# Approximate values from a learned model for materials that may not exist

At the ML-r2SCAN+U and HSE06 level, Sr2PuGa2Ni2O10 in P-1 shows a total (electronic + ionic) dielectric constant of 13.1.
According to ML-r2SCANh, orthorhombic In7AgHg15S26 in No. 20 has a total (electronic + ionic) dielectric constant of 15.4.
At the ML-DFT-r2SCAN level, RbSbO3 in P21/c shows a total (electronic + ionic) dielectric constant of 8.4.
At the ML-r2SCAN and HSE06 level, orthorhombic MnTi7O16 in No. 25 shows a total (electronic + ionic) dielectric constant of 57.2.
According to ML-r2SCAN, with HSE06's ε∞, rhombohedral Ca2MnSnO6 in No. 146 has a total (electronic + ionic) dielectric constant of 16.4.
According to ML-PBEsol+U, SrNb8O14 in Pbam has a total (electronic + ionic) dielectric constant of 35.1.
According to ML-DFT-r2SCAN, KY2CuSe4 in Cmcm has a total (electronic + ionic) dielectric constant of 14.4.
According to ML-DFT-r2SCAN, CaMnBeAs2 in P3m1 has a total (electronic + ionic) dielectric constant of 15.1.
According to ML-r2SCAN+rVV10 and HSE06, orthorhombic Zn12H16CoBr2O8 in No. 44 has a total (electronic + ionic) dielectric constant of 5.96.
At the ML-r2SCAN+U, with HSE06's ε∞ level, triclinic Na4CoB8SO18 in No. 2 shows a total (electronic + ionic) dielectric constant of 5.65.
At the ML-r2SCAN and r2SCAN+rVV10 level, triclinic C14H14N4O4 in No. 2 shows a total (electronic + ionic) dielectric constant of 4.20.
At the ML-r2SCANh level, monoclinic TlAgPbP2S5 in No. 12 shows a total (electronic + ionic) dielectric constant of 23.5.
According to ML-DFT-r2SCAN, NH4GaBP2O8(OH) in P21/c has a total (electronic + ionic) dielectric constant of 5.96.
At the ML-r2SCANh level, AgVF6 in C2/m shows a total (electronic + ionic) dielectric constant of 8.7.
At the ML-PBEsol+U level, monoclinic Gd3Ta2NbO12 in No. 3 shows a total (electronic + ionic) dielectric constant of 26.7.
At the ML-DFT-r2SCAN level, monoclinic La7Ti6GaO24 in No. 4 shows a total (electronic + ionic) dielectric constant of 68.
According to ML-r2SCAN+U and HSE06, rhombohedral AgSbO3 in No. 167 has a total (electronic + ionic) dielectric constant of 14.9.
According to ML-DFT-r2SCAN, monoclinic RbAg3S2 in No. 12 has a total (electronic + ionic) dielectric constant of 14.1.
At the ML-r2SCAN+U and HSE06 level, triclinic Y4PbMn3O12 in No. 2 shows a total (electronic + ionic) dielectric constant of 23.0.
According to ML-HSEsol, monoclinic Ca5Te2SnBr16 in No. 8 has a total (electronic + ionic) dielectric constant of 8.4.
According to ML-DFT-HSE06, triclinic C11H15N5O3 in No. 2 has a total (electronic + ionic) dielectric constant of 4.02.
According to ML-r2SCAN and HSE06, monoclinic NaHf2Ga2Br3O6 in No. 15 has a total (electronic + ionic) dielectric constant of 9.7.
According to ML-r2SCAN+U, with HSE06's ε∞, triclinic Sr4MnFe8H6O20 in No. 1 has a total (electronic + ionic) dielectric constant of 13.8.
According to ML-r2SCAN+U and HSE06, monoclinic Ca7Ni12MnO32 in No. 8 has a total (electronic + ionic) dielectric constant of 10.4.